S on N's site in YSc2N3 (P-3m1) was studied in ML-r2SCAN with HSE06 band edges (remark: further charges may be stable), where its transition level above valence band (+1/0) equals 0.87 eV.
SrCu₁₀O₆ (C222, orthorhombic) was studied in ML-r²SCAN, where its bulk modulus equals 80 GPa.
Within ML-r2SCAN+rVV10 with HSE06 band edges, Bi(0001) bonded to ZnAl₂O₄(001) is found to have an electron barrier of 2.68 eV.
N substituting for O (NO) in Sn₃(PO₄)₂ (C2/c, monoclinic) (in the growth that favours it most) was studied in ML-r2SCAN with HSE06 band edges (remark: further charges may be stable), where its formation energy with Fermi level in mid gap equals 1.39 eV.
Within ML-HSE, SrMg₃Rh₂Si₂O₁₀F₂ (C2, monoclinic) is found to have a predicted band gap of 3.65 eV.
NbCd₃As₇O₂₃ (Cm, monoclinic) was studied in ML-r²SCAN, where its mean electron mass equals 0.49 m_e.
Within ML-r²SCAN, LaCr₃(BO₃)₄ (R32, rhombohedral) is found to have a mean electron mass of 3.9 m_e.
Within ML-r²SCAN, Rh₂Si₃Bi (P1, triclinic) is found to have an energy of formation of -0.45 eV/atom.
IrPt₃Ge₄ (Pm, monoclinic) was studied in ML-r²SCAN, where its bulk modulus equals 173 GPa.
Within ML-PBEsol + SOC, NbGa₄PdS₁₂ (Pm3̄m, cubic) is found to have a phonon-limited resistivity at 300 K of 103 μΩ cm.
non-crystalline Sb₂₈Se₇₂ was studied in ML-HSE (remark: a learned potential made the glass), where its predicted gap without tail states equals 1.38 eV.
Within ML-r2SCAN+rVV10, Mn₂O₇ (Pbca, orthorhombic) is found to have a predicted band gap of 1.14 eV.
Within ML-r2SCAN+rVV10, without spin-orbit coupling, over all directions, SnSiSe4 (I-4) is found to have a mean electron mass of 0.48 m_e.
the In₀.₆₂₅Al₀.₀₆₂₅Ga₀.₃₁₂₅P/AlAs interface grown on GaAs(110) was studied in ML-HSE06 + SOC (remark: this method failed a lab check), where its electron barrier from the first layer into the second equals 0.00 eV.
SrLaNiO4 (Cmcm) was studied in ML-r2SCAN+U (remark: without LO-TO splitting), where its top optical phonon equals 621 cm-1.
Within ML-HSE, K₂RbTlCdCl₆ (P1, triclinic) is found to have a predicted band gap of 4.62 eV.
Within an ML model of a learned potential, amorphous Al54Ge46 oxide is found to have a density of 3.32 g/cm³.
Within ML-r2SCAN with HSE06 band edges, BeAu on an InP(110) substrate (remark: this method failed a lab check) is found to have an electron barrier of 0.38 eV.
H5C5SeNO (P63mc) was studied in ML-r2SCAN+rVV10, where its bulk modulus equals 13.4 GPa.
Within ML-r2SCAN+rVV10, Rb₂SnBr₅F (I4mm, tetragonal) is found to have an energy of formation of -1.65 eV/atom.
non-crystalline (Y₂O₃)₀.₅₀₉(Al₂O₃)₀.₂₁₆(ZrO₂)₀.₂₂₄(SiO₂)₀.₀₅₂ was studied in ML-r²SCAN (remark: a learned potential made the glass), where its static dielectric constant equals 16.5.
The (112) surface of ZrFeSn2 (Cmcm) was studied in ML-r²SCAN, where its surface energy equals 0.82 J/m2.
Co(0001) on Sn-ended Ti2SnC(0001) (211 MAX structure) was studied in ML-r2SCAN+rVV10 (remark: this method failed a lab check), where its work of separation equals 2.96 J/m².
Within ML-DD-r2SCANH with spin-orbit coupling, BaLaAgHgO₄ (P2/m, monoclinic) is found to have a predicted band gap of 4.40 eV.
VPt₂ on a Ge(001) substrate was studied in ML-r2SCAN with HSE06 band edges (remark: this method failed a lab check), where its electron barrier equals 0.66 eV.
C₁₈H₁₅Cl₆FO₅ (P1, triclinic) was studied in ML-r2SCAN+rVV10, where its shear modulus equals 5.3 GPa.
the orthorhombic LaYO₃(100)/trigonal SiO₂(011̄1) heterointerface was studied in ML-r2SCAN+rVV10 with HSE06 band edges, where its valence offset (film less substrate) equals 1.86 eV.
Within ML-r²SCAN, amorphous Si71Zr29 oxide (remark: a learned potential made the glass) is found to have a static dielectric constant of 6.64.
Within ML-r2SCAN+U, the (012) surface plane of ZnMo₂F₈ (P1̄, triclinic) (from the bulk band edges) is found to have an ionization energy of 7.15 eV.
Within ML-r²SCAN, Li₂Pb₉(P₄O₁₃)₂(P₂O₇)₂ (P1̄, triclinic) is found to have an energy of formation of -2.21 eV/atom.
Within ML-RPBE, the (0001) surface plane of InGa₆Ni₂Pt₆Au (R3̄, rhombohedral) is found to have an adsorption energy of C by RPBE of 4.17 eV.
Within ML-r²SCAN, amorphous As91Sr9 oxynitride with 17% N (remark: a learned potential made the glass) is found to have a formation energy of -1.66 eV/atom.